Within ML-r²SCAN, Cu2In3Sn [P-4m2] is found to have an ε<sub>2</sub>^inter(1 eV) of 25.9.

Y2P2O7 [P21/c] was studied in ML-r²SCAN, where its α<sub>el</sub> equals 15.2 Å³ per formula unit.

Within ML-r²SCAN, Al<sub>8</sub>Mo<sub>2</sub>Si [C2/m, #12] is found to have a real part ε<sub>1</sub> of the complex permittivity for 633 nm light of 15.8.

Within ML-r2SCAN + SOC, As<sub>2</sub>CdCs<sub>2</sub>Sr [Pbca, #61] is found to have a r2SCAN band gap with spin-orbit coupling of 0.96 eV.